Estimated by a model fitted to DFT

With surrogate r2SCAN meta-GGA, we obtain for Br_i migration in cubic AlAs (F-43m, No. 216) (zinc-blende, singly positive) a migration barrier of 1.33 eV.
With ML-predicted HSE06 hybrid DFT, we obtain for the Cl_i–Mn_i center in diamond cubic Si (Fd-3m, No. 227) a binding energy of the complex for (Cl_i–Mn_i)^{+2} from Cl_i^{+1} + Mn_i^{+1} (> 0 is attractive) of 0.53 eV.
With estimated HSE06 hybrid DFT, we obtain for the V_O–Mn_i center in monoclinic HfO2 (P21/c, No. 14) (remark: shallow levels aren't counted) a (+1/+2) CTL above the VBM of 3.4 eV.
Calculations on the La_Ga–V_Ga center in beta-Ga2O3 with estimated HSE06 hybrid DFT yield a binding energy of the complex for (La_Ga–V_Ga)^{+1} from La_Ga^{0} + V_Ga^{+1} (> 0 is attractive) of 0.94 eV.
With surrogate HSE06 hybrid DFT, we obtain for N on F's site next to Re on Ca's site in CaF2 (Fm-3m) a binding energy of the complex for (N_F–Re_Ca)^{+6} from N_F^{+3} + Re_Ca^{+3} (> 0 is attractive) of -2.25 eV.
With ML-predicted HSE06 hybrid DFT, we obtain for the Ga_C–In_Si center in 4H-SiC a binding energy of the complex for (Ga_C–In_Si)^{-1} from Ga_C^{0} + In_Si^{-1} (> 0 is attractive) of 0.16 eV.
With ML-estimated HSE06 hybrid DFT, we obtain for the Ti_Ga–Cu_i center in wurtzite GaN (P63mc, No. 186) a binding energy of the complex for (Ti_Ga–Cu_i)^{+3} from Ti_Ga^{+1} + Cu_i^{+2} (> 0 is attractive) of -0.81 eV.
With ML-predicted HSE06 hybrid DFT, we obtain for the Be_Ge–V_Ge center in rutile GeO2 (P42/mnm, No. 136) a binding energy of the complex for (Be_Ge–V_Ge)^{0} from Be_Ge^{0} + V_Ge^{0} (> 0 is attractive) of 1.67 eV.
Calculations on the Hf_Si–Fe_i center in β-Si3N4 (P63/m, No. 176) with ML-estimated HSE06 hybrid DFT yield a binding energy of the complex for neutral defects (> 0 is attractive) of 0.62 eV.
With ML-HSE06 hybrid DFT, we obtain for the La_Zr–V_Zr center in monoclinic HfZrO4 (Pc, No. 7) (chemically ordered alloy) a binding energy of the complex for neutral defects (> 0 is attractive) of 1.23 eV.
Calculations on the Zn_Ga–Na_i center in zinc-blende GaP with surrogate HSE06 hybrid DFT yield a binding energy of the complex for (Zn_Ga–Na_i)^{0} from Zn_Ga^{-1} + Na_i^{+1} (> 0 is attractive) of 0.5 eV.
With estimated HSE06 hybrid DFT, we obtain for the Te_O–N_i center in monoclinic ZrO2 a binding energy of the complex for (Te_O–N_i)^{+6} from Te_O^{+4} + N_i^{+2} (> 0 is attractive) of -0.54 eV.
With estimated HSE06 hybrid DFT, we obtain for Fe on Ga's site next to Ti on Ga's site in zinc-blende GaAs (F-43m) (remark: shallow levels aren't counted) a (0/+1) CTL above the VBM of 0.19 eV.
With ML-estimated HSE06 hybrid DFT, we obtain for the Ta_In–Be_i center in cubic InP (F-43m, No. 216) a binding energy of the complex for (Ta_In–Be_i)^{0} from Ta_In^{0} + Be_i^{0} (> 0 is attractive) of 0.58 eV.
Calculations on the Mg_Al–N_i center in wurtzite AlN (P63mc, No. 186) with ML-predicted HSE06 hybrid DFT yield a binding energy of the complex for EF = Ev + Eg/2 (> 0 is attractive) of 0.36 eV.
Calculations on the V_Si–H_i center in alpha-quartz SiO2 with ML-predicted HSE06 hybrid DFT yield a binding energy of the complex for neutral defects (> 0 is attractive) of 4.84 eV.
With ML-predicted HSE06 hybrid DFT, we obtain for the Al_Y–P_O center in bixbyite Y2O3 a binding energy of the complex for (Al_Y–P_O)^{+3} from Al_Y^{0} + P_O^{+3} (> 0 is attractive) of 2.32 eV.
With estimated r2SCAN meta-GGA, we obtain for S_i migration in cubic Sc2O3 (Ia-3, No. 206) (bixbyite, doubly positive) a migration barrier of 1.58 eV.
With estimated HSE06 hybrid DFT, we obtain for the Li_Ga–Mg_In center in monoclinic InGaZnO4 (P2/m, No. 10) (chemically ordered alloy) (remark: shallow levels aren't counted) a (-3/-2) CTL above the VBM of 1.65 eV.
With estimated HSE06 hybrid DFT, we obtain for the C_In–F_i center in bixbyite In2O3 (Ia-3, No. 206) a binding energy of the complex for n-type limit, EF = Ec (> 0 is attractive) of 1.1 eV.
With ML-estimated r2SCAN meta-GGA, we obtain for Fe migration by the interstitial mechanism in YOF (R-3m) (rhombohedral, charge +3) a migration barrier of 2.23 eV.
Calculations on the F_N–O_i center in hexagonal BN with estimated HSE06 hybrid DFT yield a binding energy of the complex for (F_N–O_i)^{-1} from F_N^{+1} + O_i^{-2} (> 0 is attractive) of 5.61 eV.
Calculations on the Al_Ga–V_Ga center in CuAu-type InGaAs2 (chemically ordered alloy) with ML-HSE06 hybrid DFT (remark: shallow levels aren't counted) yield a (-2/-1) CTL above the VBM of 0.31 eV.
Calculations on Cl on S's site next to W on Mo's site in 2H-MoS2 (P63/mmc) with ML-estimated HSE06 hybrid DFT yield a binding energy of the complex for (Cl_S–W_Mo)^{0} from Cl_S^{0} + W_Mo^{0} (> 0 is attractive) of 0.06 eV.
Calculations on the Zr_Ti–N_i center in antiferrodistortive SrTiO3 with estimated HSE06 hybrid DFT yield a binding energy of the complex for (Zr_Ti–N_i)^{+1} from Zr_Ti^{0} + N_i^{+1} (> 0 is attractive) of -0.03 eV.
Calculations on the Ca_W–K_i center in 2H-WS2 with estimated HSE06 hybrid DFT (remark: shallow levels aren't counted) yield a (-1/0) CTL above the VBM of 0.21 eV.
With ML-HSE06 hybrid DFT, we obtain for the Cl_Ge–Ga_Ge center in diamond-cubic Ge (remark: shallow levels aren't counted) a (0/+1) CTL above the VBM of 0.49 eV.
Calculations on the Fe_La–Si_Al center in rhombohedral LaAlO3 (R-3c, No. 167) with ML-predicted HSE06 hybrid DFT yield a binding energy of the complex for (Fe_La–Si_Al)^{-2} from Fe_La^{-3} + Si_Al^{+1} (> 0 is attractive) of 0.5 eV.
Calculations on Hf_i migration in cubic BAs (F-43m, No. 216) (zinc-blende, net charge +4) with estimated r2SCAN meta-GGA yield a migration barrier of 2.93 eV.